Predictions of a model fitted to DFT for known or invented materials (not calculations).

With ML-r2SCAN+rVV10, we obtain for C15H16O3Fe (space group Pc) an electron effective mass m* of 8.1 m_0.
Calculations on Rb2CuRhBr6 (space group P-3m1) with ML-r2SCAN+rVV10 yield an electron effective mass m* of 0.94 m_0.
With ML-r2SCAN+rVV10, we obtain for ordered Cs0.5Rb0.5ThAgPo3 (space group P-4) an electron effective mass m* of 0.62 m_0.
With ML-r2SCAN+rVV10, we obtain for Y2MgMn4P6S22 (space group P21) an electron effective mass m* of 5.2 m_0.
Calculations on BeIn2GeN4 (space group Pnma) (carriers: electrons) with ML-HSE06 with spin-orbit coupling where it matters, over all directions yield an electron effective mass m* of 0.201 m_0.
Calculations on Li2CaTiO4 (space group Pmn21) with ML-r²SCAN yield an electron effective mass m* of 4.1 m_0.
Calculations on DyScS3 (space group Pnma) with ML-r2SCAN+rVV10 yield an electron effective mass m* of 1.11 m_0.
With ML-r2SCAN+U, we obtain for Ag2MnTeO6 (space group P6322) an electron effective mass m* of 0.89 m_0.
With ML-r²SCAN, we obtain for KAg2BiS3 (space group P212121) an electron effective mass m* of 0.76 m_0.
Calculations on SrMgSiH4 (space group P213) with ML-r²SCAN yield an electron effective mass m* of 0.94 m_0.
With ML-r2SCAN+rVV10, we obtain for RbCuSiTe2Se (space group C2221) an electron effective mass m* of 0.56 m_0.
With ML-r²SCAN, we obtain for Ba3Sr3MgHgO8 (space group Pna21) an electron effective mass m* of 0.73 m_0.
Calculations on Ca7Li16CdS16 (space group P2/m) with ML-r2SCAN, without spin-orbit coupling, over all directions yield an electron effective mass m* of 0.68 m_0.
Calculations on MnFeIn2O6 (space group Fmm2) with ML-r2SCAN+U yield an electron effective mass m* of 1.52 m_0.
With ML-r2SCAN+rVV10, we obtain for Li3Y2ScS6 (space group C2/m) an electron effective mass m* of 0.57 m_0.
With ML-r2SCAN+rVV10, we obtain for C3H16As2N2Se8 (space group C222) an electron effective mass m* of 0.75 m_0.
Calculations on Rb3RhPb4 (space group Cmcm) with ML-r²SCAN yield an electron effective mass m* of 0.50 m_0.
Calculations on Cs2HgSb4S8 (space group P-1) with ML-r2SCAN+rVV10 yield an electron effective mass m* of 0.91 m_0.
Calculations on Li4GeS4 (lithium thiogermanate) (space group P-421c) with ML-r²SCAN yield an electron effective mass m* of 0.74 m_0.
With ML-r2SCAN+rVV10, we obtain for C10H10Cl2N2W (space group P-1) an electron effective mass m* of 7.5 m_0.
With ML-r²SCAN, we obtain for Ba4In2IClO12 (space group I-42d) an electron effective mass m* of 0.41 m_0.
Calculations on Mg10TaGe3O18 (space group P1) with ML-r²SCAN yield an electron effective mass m* of 1.08 m_0.
Calculations on ScCuO3 (space group C2/c) with ML-r²SCAN yield an electron effective mass m* of 2.53 m_0.
With ML-r²SCAN, we obtain for Rb3AgOsO4 (space group C2/c) an electron effective mass m* of 15.1 m_0.